Machine-learning estimates, not calculations

- monoclinic HfO2, one H atom in an interstitial position directly beside Re on the Hf sublattice: surrogate HSE06 binding energy associated with Re_Hf(+2) + H_i(+1) → Re_Hf–H_i(+3) -0.36 eV
- anatase TiO2, Br-on-O substitution in the first coordination shell of the Na-on-Ti substitution: surrogate HSE06 (remark: shallow levels aren't counted) transition level below conduction band (0/-2) 2.11 eV
- rutile SnO2, nearest-neighbour configuration of Li substituting for Sn and Si occupying one Sn site: ML-estimated HSE06 (remark: shallow levels aren't counted) position of the 0/-1 level above the VBM 1.08 eV
- ZrO2 (P42/nmc), interstitially diffusing Pd carrying total charge 0, tetragonal: ML-r2SCAN activation energy for migration 1.35 eV
- TiC, C-site S with an adjacent C vacancy, rock-salt: ML-predicted r2SCAN long-range migration barrier 4.17 eV
- Sc2O3 (Ia-3), tungsten migration by the vacancy mechanism, bixbyite, on Sc's site, paired with a vacancy of Sc, charge 0: estimated HSE06 migration enthalpy 3.39 eV
- α-Al2O3, F_i interstitial beside sulfur on the oxygen site: estimated HSE06 (remark: shallow levels aren't counted) +1/-1 ionization level above the VBM 2.75 eV
- alpha-SnO (P4/nmm), Na on the Sn sublattice with one Li atom in place of a host Sn atom as its nearest neighbour: ML-HSE06 binding energy for Li_Sn(-1) + Na_Sn(-1) → Li_Sn–Na_Sn(-2) -0.14 eV
- 4H-SiC, interstitial Mn with Ti occupying one Si site as its nearest neighbour: surrogate HSE06 (remark: shallow levels aren't counted) +1/0 level below the conduction band minimum 1.18 eV
- 2H-AlN, chlorine replacing a nitrogen atom paired with germanium at an aluminum site: ML-predicted HSE06 pair binding energy (Cl_N(0) + Ge_Al(-1) → Cl_N–Ge_Al(-1)) 1.62 eV
- α-quartz SiO2, first-neighbour pair formed by an interstitial F atom and Ag occupying one Si site: ML-estimated HSE06 (remark: shallow levels aren't counted) location of ε(-1/-2) above the valence band edge 2.96 eV
- HfZrO4 (Pc), complex of Se substituting for O and an interstitial N atom at nearest-neighbour separation, an ordered alloy: surrogate HSE06 binding energy of the +5 complex 0.02 eV
- fcc Pt, vacancy-mediated Nb_Pt (V_Pt partner): ML-estimated r2SCAN migration energy 1.5 eV
- wurtzite GaN (P63mc), C_Ga-Na_Ga complex: surrogate HSE06 binding energy (positive if they attract) (Fermi level at mid-gap) 1.67 eV
- bixbyite diindium trioxide, vanadium in an interstitial position next to a vacancy on the In sublattice: ML-estimated HSE06 pairing energy for neutral defects (energy released on pairing) 5.83 eV
- wurtzite BeO (P63mc), nearest-neighbour configuration of Y on the Be sublattice and the Ti_Be substitutional defect: estimated HSE06 fixed-charge binding energy for Ti_Be(0) + Y_Be(+1) → Ti_Be–Y_Be(+1) 0.49 eV
- hexagonal La2O3, Hf on La's site next to In on La's site: estimated HSE06 binding energy (positive if they attract) (between neutral defects) 0.39 eV
- beta-Si3N4 (P63/m), Mg_Si-K_i complex: estimated HSE06 (remark: shallow levels aren't counted) ε(+1/0) referenced to the valence band edge 0.29 eV
- AlAs, Ca_Al–V_Al pair in the -4 charge state, zinc-blende: ML-HSE06 activation energy for migration 2.16 eV
- GaP, +2 state of diffusing Be interstitials, zinc-blende: ML-estimated r2SCAN migration enthalpy 0.73 eV
- MoS2, Be on interstitial sites in charge state 0, bulk 2H: surrogate r2SCAN diffusion barrier 1.03 eV
- HfSiO4 (I41/amd), Ta_Hf substitution beside antimony on the silicon site: surrogate HSE06 (remark: shallow levels aren't counted) E(+2/0) − E_VBM 4.16 eV
- InGaZnO4 (P2/m), complex of substitutional La on the In sublattice and a vacant Zn site, an ordered alloy: surrogate HSE06 energy released by the reaction La_In(0) + v_Zn(+1) → La_In–v_Zn(+1) 0.31 eV
- zinc-blende ZnS, nearest-neighbour configuration of a single Co interstitial and Ga occupying one Zn site: estimated HSE06 binding energy (positive if they attract) (Ga_Zn(-1) + Co_i(+1) → Ga_Zn–Co_i(0)) 0.99 eV